Estimates, from a fitted model

Each compound, then its ML-estimated atomic volume [Å³ per atom]
PdYF5: 14.3
Zn2Fe4Sr [I4/mmm]: 16.3
Sb2Mo [P4/nmm]: 22
Y0.97Sc0.03Co12B6: 10.0
Yb6Sb2Mo: 29
ZnCaCl4: 26
Ba2Ag0.2Na0.8Ni3O6: 14.0
Hg0.94Ba1.92Sr0.08CuO4.08: 17.7
Ti0.83B0.17O2: 11.1
AlSBr7: 34
CoIn5Tm [P4/mmm]: 22
Pr4Cu6Mo9O36: 15.0
SbTeI3F6 [P212121]: 25
ZnAg2: 16.1
ScSrKSe2O7: 15.8
Au2Mg3: 18.8
W2Cs3O9 [P6_3/mmc]: 20
NiBa5SO2: 31
BaFe2: 22
Bi3Na3H6S3O14: 12.4
C6O2NClF4: 13.3
RhCu3Sr6I21: 38
FLi2O: 8.4
Fe2Sr5Ba2P4S20: 24
Cu6Bi2SO12 [Pnma]: 12.8
Sr2SiP2: 26
K2TeH10Br2O14: 12.2
GaRuSr2O6: 12.1
Al4GaH10SN2Cl: 13.3
AlCoO3 [Pnma]: 8.5
BiP6H36C6I6Cl3: 15.1
NbLi3I6: 31